| crystal | functional | remark | ΔE<sub>c</sub> (insulator relative to the semiconductor) [eV] |
|---|---|---|---|
| interface between amorphous Al<sub>0.6</sub>Sm<sub>0.4</sub>O<sub>1.5</sub> and GaP | ML-r²SCAN with hybrid band edges | a learned potential made the glass; this method failed a lab check; 4f levels left out | 1.62 |
| interface between amorphous Ca<sub>0.7</sub>Al<sub>0.3</sub>O<sub>1.15</sub> and WS<sub>2</sub> monolayer | ML-r²SCAN with hybrid band edges | a learned potential made the glass; this method failed a lab check | 3.07 |
| interface between amorphous Mg<sub>0.8</sub>Si<sub>0.2</sub>O<sub>1.2</sub> and MoTe<sub>2</sub> monolayer | ML-r²SCAN with hybrid band edges | a learned potential made the glass; this method failed a lab check | 2.57 |
| interface between amorphous Ti<sub>0.8</sub>Zr<sub>0.2</sub>O<sub>2</sub> and SiGe | ML-r²SCAN with hybrid band edges | a learned potential made the glass; this method failed a lab check | 0.56 |
| interface between amorphous Sr<sub>0.8</sub>Zr<sub>0.2</sub>O<sub>1.2</sub> and 4H-SiC | ML-r²SCAN with hybrid band edges | a learned potential made the glass; this method failed a lab check | -0.40 |
| amorphous Mg0.6Sm0.4O1.2 on monolayer MoTe2 | ML-r²SCAN with hybrid band edges | a learned potential made the glass; this method failed a lab check; 4f levels left out | 2.69 |
| amorphous Si0.7Sn0.3O2 on Si | ML-r²SCAN with hybrid band edges | a learned potential made the glass; this method failed a lab check | 0.90 |
| interface between amorphous Hf<sub>0.6</sub>Nb<sub>0.4</sub>O<sub>2.2</sub> and InGaAs<sub>2</sub> | ML-r²SCAN with hybrid band edges | a learned potential made the glass; this method failed a lab check | 1.97 |
| interface between amorphous Sn<sub>0.6</sub>Zr<sub>0.4</sub>O<sub>1.22</sub>N<sub>0.52</sub> and 4H-SiC | ML-r²SCAN with hybrid band edges | a learned potential made the glass; this method failed a lab check | -1.19 |
| amorphous Si0.6Zr0.4O2 on AlGaAs2 | ML-r²SCAN with hybrid band edges | a learned potential made the glass; this method failed a lab check | 1.80 |
| interface between amorphous Al<sub>0.7</sub>Tm<sub>0.3</sub>O<sub>1.29</sub>N<sub>0.14</sub> and Si | ML-r²SCAN with hybrid band edges | a learned potential made the glass; this method failed a lab check; 4f levels left out | 1.52 |
| interface between amorphous Ho<sub>0.8</sub>Mg<sub>0.2</sub>O<sub>1.4</sub> and GaSb | ML-r²SCAN with hybrid band edges | a learned potential made the glass; this method failed a lab check; 4f levels left out | 2.07 |
| interface between amorphous MgO<sub>0.86</sub>N<sub>0.1</sub> and MoS<sub>2</sub> monolayer | ML-r²SCAN with hybrid band edges | a learned potential made the glass; this method failed a lab check | 2.45 |
| amorphous B0.6Hf0.4O1.46N0.16 on InGaAs2 | ML-r²SCAN with hybrid band edges | a learned potential made the glass; this method failed a lab check | 3.51 |
| interface between amorphous Sc<sub>0.7</sub>Ta<sub>0.3</sub>O<sub>1.8</sub> and InGaP<sub>2</sub> | ML-r²SCAN with hybrid band edges | a learned potential made the glass; this method failed a lab check | 1.74 |
| interface between amorphous Ga<sub>0.9</sub>Al<sub>0.1</sub>O<sub>1.5</sub> and Si | ML-r²SCAN with hybrid band edges | a learned potential made the glass; this method failed a lab check | -0.45 |
| interface between amorphous Sc<sub>0.8</sub>Ti<sub>0.2</sub>O<sub>1.6</sub> and SiGe<sub>3</sub> | ML-r²SCAN with hybrid band edges | a learned potential made the glass; this method failed a lab check | 1.84 |
| interface between amorphous Ti<sub>0.6</sub>B<sub>0.4</sub>O<sub>1.8</sub> and GaN | ML-r²SCAN with hybrid band edges | a learned potential made the glass; this method failed a lab check | 1.16 |
| interface between amorphous Ga<sub>0.8</sub>Zr<sub>0.2</sub>O<sub>1.6</sub> and 4H-SiC | ML-r²SCAN with hybrid band edges | a learned potential made the glass; this method failed a lab check | -0.51 |
| amorphous Ca0.8Sc0.2O1.1 on GaN | ML-r²SCAN with hybrid band edges | a learned potential made the glass; this method failed a lab check | 1.24 |
| amorphous Sr2P2O7 on GaN | ML-r²SCAN with hybrid band edges | a learned potential made the glass; this method failed a lab check | 3.16 |
| interface between amorphous Ge<sub>0.7</sub>B<sub>0.3</sub>O<sub>1.85</sub> and GaN | ML-r²SCAN with hybrid band edges | a learned potential made the glass; this method failed a lab check | 1.67 |
| interface between amorphous Si<sub>0.9</sub>Ca<sub>0.1</sub>O<sub>1.9</sub> and Si | ML-r²SCAN with hybrid band edges | a learned potential made the glass; this method failed a lab check | 2.79 |
| interface between amorphous Ga<sub>0.8</sub>Sr<sub>0.2</sub>O<sub>1.4</sub> and 4H-SiC | ML-r²SCAN with hybrid band edges | a learned potential made the glass; this method failed a lab check | -0.72 |